Machine-learning estimates, not calculations

## Fe2P-structured Pd2Si(0001) covered by Al(001)
ML-predicted r2SCAN+rVV10 results
remark: this method has passed no lab check, and failed one on pairs that react
work of separation: 3.1 J/m²

## rhombohedral Bi(01-12) on cubic Pt(111)
ML-predicted r2SCAN+rVV10 results
work of separation: 2.6 J/m²